WGe2 on AlN(10-10) was studied in ML-r²SCAN, where its specific interface energy γi equals 2.42 J/m².